Neural-network predictions (not calculations).

La1 Nb1 O6 Sr1 Zn1 in P1, no. 1 | ML-r²SCAN | ε(0): 34.3
LuAu3O6 in C2/m | ML-r2SCAN and r2SCAN+rVV10 | ε(0): 10.9
Ba4 Sn1 Te5 in I4, no. 79 | ML-r2SCAN and r2SCAN+rVV10 | ε(0): 22.1
Mg2 O9 Sb1 Ta2 in C2, no. 5 | ML-r²SCAN | ε(0): 27.0
Dy1 O3 Tm1 in Pnma, no. 62 | ML-PBE0 | ε(0): 30.9
N1 O4 Y1 in Pcca, no. 54 | ML-r2SCAN and r2SCAN+rVV10 | ε(0): 9.0
NaAg2AsS4 in I-42m | ML-r2SCAN and r2SCAN+rVV10 | ε(0): 9.6
Au3 Ba1 Po1 Te6 Y3 in P3m1, no. 156 | ML-r²SCAN | ε(0): 18.7
Hf3GeO8 in I-42m | ML-r2SCANh | ε(0): 22.9
Al1 Be1 Cl1 Ge4 Na4 O12 in I-4, no. 82 | ML-r²SCAN | ε(0): 5.32
In1 O9 P3 in Cc, no. 9 | ML-r2SCAN+U and HSE06 | ε(0): 5.53
Lu3 O7 Sb1 in Cmcm, no. 63 | ML-r²SCAN | ε(0): 29.6
Ba1 Ca2 Co1 F8 in P2/m, no. 10 | ML-r2SCAN+U and HSE06 | ε(0): 10.2
Ca1 La3 O12 Ti4 in Pm, no. 6 | ML-PBEsol+U | ε(0): 30.1
Cu2 Se4 Si1 Zn1 in P-42m, no. 111 | ML-r²SCAN | ε(0): 10.7
Cd1 F4 Sr1 in I4_1/amd, no. 141 | ML-r2SCAN+rVV10 | ε(0): 7.9
Ca1 Sn1 Sr1 in Pnma, no. 62 | ML-r²SCAN | ε(0): 23.6
F7 Nb1 Sc1 in Imma, no. 74 | ML-r2SCAN and r2SCAN+rVV10 | ε(0): 7.7
B2 F2 O7 P2 in P-3, no. 147 | ML-r²SCAN | ε(0): 4.35
Ga1 O3 Sb1 in R-3, no. 148 | ML-r2SCAN+rVV10 and HSE06 | ε(0): 8.3
K1 O8 P2 Ta1 in C2/m, no. 12 | ML-r²SCAN | ε(0): 9.3
Ag2 Cd1 Ge1 S3 Se1 in Cm, no. 8 | ML-r²SCAN | ε(0): 10.2
Na3 S16 Tb7 Zr2 in R-3m, no. 166 | ML-r2SCAN+U and HSE06 | ε(0): 13.9
K3(TeO4)F in I4/mcm | ML-r²SCAN | ε(0): 7.2
FrLiCl2 in C2/c | ML-r2SCAN and r2SCAN+rVV10 | ε(0): 6.22
Rb1 S3 Si1 in P-1, no. 2 | ML-r2SCAN and r2SCAN+rVV10 | ε(0): 6.8
C21H18Si in P-1, no. 2 | ML-r²SCAN | ε(0): 3.64
La2 Te3 in R3m, no. 160 | ML-r2SCAN and r2SCAN+rVV10 | ε(0): 19.1
As5 B1 Ca6 O20 in I-4c2, no. 120 | ML-r²SCAN | ε(0): 9.8
Al2 S3 Se1 Zn1 in P1, no. 1 | ML-r²SCAN | ε(0): 7.7
F7 Rh1 Sn1 in P1, no. 1 | ML-r2SCAN and r2SCAN+rVV10 | ε(0): 5.93
F6 Si1 Sn2 in Fmmm, no. 69 | ML-r2SCAN and r2SCAN+rVV10 | ε(0): 14.6